Estimated by a model fitted to DFT

formula & functional & remark & work of separation [J/m2] \\
\hline
Pt3Sn(111) on WO3(010) (monoclinic tungsten trioxide structure) & surrogate r2SCAN+rVV10 & this method failed a lab check: a work of adhesion's change between two substrates & 0.56 \\
Li(110) on ZrSiO₄(101) (zircon structure) & surrogate r2SCAN+rVV10 & this method failed a lab check: a work of adhesion's change between two substrates & 1.94 \\
TaB₂(0001) (P6/mmm) on top of MgO₂H₂(0001) (P3̄m1) & surrogate r2SCAN+rVV10 & this method failed a lab check: work of separation & 0.47 \\
Fm-3m ErAs(100) on R-3m AgScO2(0001) & surrogate r2SCAN+rVV10 & this method failed a lab check: work of separation & 1.67 \\
Im-3m Fe(100) on F-43m InP(110) & surrogate r2SCAN+rVV10 & this method failed a lab check: work of separation & 2.42 \\
Mo(110) (Im3̄m) on top of W₂C(111) (Pbcn) & surrogate r2SCAN+rVV10 & - & 5.05 \\
TiSi₂(010) (Cmcm) on top of Nd₂O₂Se(0001) (P3̄m1) & surrogate r2SCAN+rVV10 & this method failed a lab check: work of separation & 1.77 \\
Fm-3m TaC(100) on P-6m2 MoP(10-11) & surrogate r2SCAN+rVV10 & - & 3.05 \\